Note: every value here is a machine-learned estimate of the named method's result; none was calculated or measured. Some random noise has been added.

Density functional theory with ML-HSE06 puts the binding energy (energy released when two neutral defects form a neutral pair) for Cd on a host lattice site directly beside substitutional Nb on the Si site in Si at 1.5 eV.
Property: binding energy (neutral pair relative to its separate neutral parts, positive if bound); system: H occupying one Ge site in the first coordination shell of interstitial Li in SiGe, ordered as zinc blende (the real alloy is random); ML-HSE06 value: 1.5 eV.
ML-HSE06 | the 1NN complex of one Hf atom in an interstitial position with the Nb_i defect in SiGe (remark: all defects neutral) | pair binding energy | 1.2 eV
Evaluating the interstitial detachment energy (cost of moving the added interstitial far from the cluster, all species neutral) for the defect in germanium made by adding the O interstitial to the N3V cluster with ML-HSE06 gives 1.08 eV.
Our ML-HSE06 estimate of the binding energy (energy released when two neutral defects form a neutral pair) for a complex of interstitial Nb and Re substituting for Ge at nearest-neighbour separation in SiGe, ordered as zinc blende (the real alloy is random) is 2.2 eV.
The value we adopt for the ML-HSE06 sequential binding energy (energy with which the preformed neutral cluster holds one further neutral interstitial) of the Fe_i defect attached to a vacancy with four Te on neighbouring lattice sites in silicon is 0.4 eV.
Modelling the W interstitial bound to a dopant-vacancy complex of composition S2V in Ge with ML-HSE06, one finds that the interstitial detachment energy (cost of moving the added interstitial far from the cluster, all species neutral) is 2.4 eV.
The ML-HSE06 result for the defect-pair binding energy (all species neutral, positive for attraction) of C on a host lattice site and an extra Pt atom between lattice sites in adjacent positions in the Ge (Fd-3m) lattice is about 0.3 eV.
When the nearest-neighbour pair of one Ru atom in place of a host Si atom and a substitutional F atom in Si is treated with ML-HSE06, the pair binding energy (neutral charge states, negative if unbound) is 2.2 eV.
As for an interstitial F atom added to a dopant-vacancy complex of composition C4V in silicon (remark: all defects neutral), the stepwise interstitial binding energy with ML-HSE06 comes out at 1.88 eV.
[ML-HSE06] The interstitial binding energy (relative to the existing neutral cluster and a distant neutral interstitial, positive if bound) for the defect in Si made by adding the Zr_i defect to the BiV complex is 3.0 eV.
In this work, the neutral-state binding energy for a defect pair in germanium with one Mg atom in place of a host Ge atom next to the Ta interstitial at the ML-HSE06 level is about 2.0 eV.
Applied to a substitutional Co atom and the Ti_i defect on neighbouring sites in germanium, ML-HSE06 gives the neutral-pair binding energy (positive when the pair is more stable than its separate neutral parts) as 2.1 eV.
Applied to a single Pd interstitial attached to a vacancy with one C on neighbouring lattice sites in Ge (remark: all defects neutral), ML-HSE06 gives the incremental interstitial binding energy as 3.7 eV.
We report the ML-HSE06 binding energy (separated minus paired, all defects neutral) for the nearest-neighbour configuration of an extra Pt atom between lattice sites and Bi at a site normally held by Ge in SiGe as 0.18 eV.
